## Nb3Ir gate electrode on zirconia, interfacial oxygen 2 nm⁻²
ML-r²SCAN results
remark: a learned potential made the glass
unrelaxed work of separation: 3.70 J/m²